Formula & Space group & System & Theory & Remark & Result \\
\hline
single-layer phosphorene/platinum(110) & - & - & ML-r²SCAN+rVV10 & - & unrelaxed interfacial cleavage energy 3.75 J/m^2 \\
Zr$_2$Rh on AlGaN$_2$(000$\bar{1}$) & - & - & ML-r²SCAN with HSE06 band edges & this method failed a lab check & Schottky barrier to the conduction band 1.60 eV \\
YPd$_3$ on aluminum nitride (0001) & - & - & ML-r²SCAN & - & interfacial energy 1.69 J/m^2 \\
W24N47Cl & P1 & (10-1) surface, from the bulk band edges & ML-r²SCAN & - & ionization potential (IP) 5.55 eV \\